Machine-learning estimates, not calculations

Within ML-predicted r2SCAN+rVV10, a hexagonal Y5Ge3(10-10)/cubic ScNi2(111) junction is found to have a work of interfacial separation of 3.2 J/m^2.